Formula & Symmetry & Case & Functional & Remark & (+1/0) charge transition level above the VBM [eV] \\
\hline
Nb$_{2}$O$_{5}$ & C2/m & H at an interstitial site & ML-r2SCAN with HSE06 band edges & further charges may be stable & 3.48 \\
La3ScO6 & R-3 & La vacancy & ML-r2SCAN with HSE06 band edges & further charges may be stable & 1.04 \\
TaScO$_{4}$ & R3m & vacancy on the Sc sublattice & ML-HSE06 & further charges may be stable & 1.33 \\
Ag2O3 & Fdd2 & N on O's site & ML-r2SCAN with HSE06 band edges & further charges may be stable & 0.82 \\
Ga3AlN4 & Pm & C on N's site & ML-HSE06 & further charges may be stable & 0.38 \\
SrS$_{3}$ & P$\bar{4}$2$_{1}$m & I at the S position & ML-HSE06 & further charges may be stable & 1.07 \\
Li$_{2}$Se & Fm$\bar{3}$m & Ni at the Li position & ML-r2SCAN with HSE06 band edges & further charges may be stable & 1.65 \\
CdSiP2 & I-42d & Pr on Cd's site & ML-HSE06 & further charges may be stable; 4f levels left out & 1.90 \\
Sr$_{2}$GeHfO$_{6}$ & R3m & F at the O position & ML-r2SCAN with HSE06 band edges & further charges may be stable & 5.16 \\
Pr$_{4}$N$_{2}$Se$_{3}$ & C2/c & vacancy on the Se sublattice & ML-DD-RSH-CAM & further charges may be stable; 4f levels left out & 2.40 \\
CuTbO$_{2}$ & P6$_{3}$/mmc & Cu self-interstitial & ML-HSE06 & further charges may be stable; 4f levels left out & 2.69 \\
TiBaF$_{6}$ & R$\bar{3}$m & La at the Ba position & ML-HSE06 & further charges may be stable & 5.15 \\
GaCdAsS & R3m & vacancy on the As sublattice & ML-r2SCAN with HSE06 band edges & further charges may be stable & 0.91 \\
Cd$_{4}$Sb$_{2}$O$_{9}$ & P$\bar{3}$c1 & F at the O position & ML-r2SCAN with HSE06 band edges & further charges may be stable & 2.40 \\
TaInBa$_{2}$O$_{6}$ & P2$_{1}$/c & W at the Ta position & ML-HSE06 & further charges may be stable & 3.88 \\
SnHgAg$_{2}$Te$_{3}$S & Cm & La at the Hg position & ML-r2SCAN+rVV10 with HSE06 band edges & further charges may be stable & 0.51 \\
VNb$_{2}$O$_{5}$ & Cmc2$_{1}$ & Tb at the vanadium position & ML-r2SCAN with HSE06 band edges & further charges may be stable; 4f levels left out & 0.38 \\
ZnIn2O4 & Fd-3m & interstitial Cu & ML-DD-RSH-CAM & further charges may be stable & 4.25 \\
C3H7NO2S & P21/c & interstitial S & ML-HSE06 & further charges may be stable & 0.89 \\
Ca$_{3}$Si$_{2}$Sb$_{4}$ & C2/c & vacancy on the Sb sublattice & ML-HSE06 & further charges may be stable & 0.91 \\
Si & Pnnm & Si vacancy & ML-DD-RSH-CAM & further charges may be stable & 0.21 \\
monoclinic Nb$_{2}$SrO$_{6}$ & - & H at an interstitial site & ML-HSE06 & further charges may be stable & 4.17 \\
ordered In$_{1.5}$Ga$_{0.5}$O$_{3}$ & Ia$\bar{3}$ & Si at the Ga position & ML-r2SCAN with HSE06 band edges & further charges may be stable & 2.73 \\
NbMgO$_{4}$ & C2/m & F at the O position & ML-r2SCAN with HSE06 band edges & further charges may be stable & 3.15 \\
BaMgF4 & Cmc21 & Zn on Mg's site & ML-DD-RSH-CAM & further charges may be stable & 3.75 \\
Sn3GeSe4 & Pm & Br on Se's site & ML-HSE06 & further charges may be stable & 0.97 \\
ZrSnF6 & P2/c & S on F's site & ML-r2SCAN+rVV10 with HSE06 band edges & further charges may be stable & 1.75 \\
β-P$_{4}$S$_{5}$ & - & vacancy on the S sublattice & ML-HSE06 & further charges may be stable & 0.20 \\
Cd2GeZrP4 & I-4 & O on P's site & ML-r2SCAN with HSE06 band edges & further charges may be stable & 0.92 \\
MgB$_{2}$C$_{2}$ & Pbcm & H at an interstitial site & ML-DD-RSH-CAM & further charges may be stable & 1.23 \\
BiYS$_{3}$O$_{12}$ & C2/c & vacancy on the O sublattice & ML-r2SCAN with HSE06 band edges & further charges may be stable & 1.84 \\
Hf$_{3}$BN$_{5}$ & Pnma & B on the N site & ML-HSE06 & further charges may be stable & 1.68 \\